Calculated results with some random noise added

approximate HSE06 predicts that the carbon–hydrogen complex (C<sub>N</sub>–H<sub>i</sub>) in wurtzite aluminum nitride has a transition level above valence band (+1/0) of 0.65 eV. approximate HSE06 gives the aluminum–gallium complex (Al<sub>Zr</sub>–Ga<sub>Zr</sub>) in monoclinic zirconia (P2<sub>1</sub>/c, #14) (remark: the host may rearrange around Al_Zr–Ga_Zr(+2); the host may rearrange around Al_Zr(+1); the host may rearrange around Ga_Zr(+1)) a binding energy (positive if they attract) (Al_Zr(+1) + Ga_Zr(+1) → Al_Zr–Ga_Zr(+2)) of 1.72 eV. approximate HSE06 predicts that Nb on Sn's site next to Zn on Sn's site in rutile SnO2 (P42/mnm) has a transition level above valence band (+1/0) of 0.65 eV. approximate HSE06 predicts that the aluminum–vacancy complex (Al<sub>Zn</sub>–V<sub>Zn</sub>) in wurtzite zinc oxide has a binding energy (positive if they attract) (Al_Zn(+1) + v_Zn(-1) → Al_Zn–v_Zn(0)) of 0.89 eV. approximate HSE06 gives diffusion of zinc-site cadmium via zinc vacancies in zinc-blende ZnS (doubly negative) a migration barrier (in all three dimensions) of 1.23 eV. approximate r2SCAN predicts that Ca migration by the interstitial mechanism in InGaAs2 (P-4m2) (ordered zinc-blende, charge +2) has a migration barrier (within the (0 0 1) plane) of 0.84 eV. approximate r2SCAN gives Fe<sub>i</sub> migration in α-quartz germanium dioxide (doubly positive, unpaired electrons: 4) a migration barrier (along [0 0 1]) of 0.24 eV. approximate r2SCAN predicts that He<sub>i</sub> migration in diamond-cubic silicon (net charge 0) has a migration barrier (in all three dimensions) of 0.81 eV. approximate HSE06 predicts that As on Ge's site next to Bi on Ge's site in diamond-cubic Ge (Fd-3m) has a binding energy (positive if they attract) (As_Ge(+1) + Bi_Ge(+1) + 2 e⁻ → As_Ge–Bi_Ge(0)) of 0.57 eV. approximate HSE06 predicts that the barium–copper complex (Ba<sub>Hf</sub>–Cu<sub>i</sub>) in m-hafnium oxide (remark: the host may rearrange around Ba_Hf(0)) has a binding energy (positive if they attract) (Ba_Hf(0) + Cu_i(+2) → Ba_Hf–Cu_i(+2)) of -0.06 eV. approximate HSE06 gives a silicon-vacancy complex (Si<sub>C</sub>–V<sub>C</sub>) in diamond (carbon) a binding energy (positive if they attract) (Si_C(0) + v_C(-2) → Si_C–v_C(-2)) of 8.57 eV. approximate HSE06 predicts that the carbon–manganese complex (C<sub>N</sub>–Mn<sub>Ga</sub>) in wurtzite gallium nitride has a transition level above valence band (+1/0) of 0.88 eV.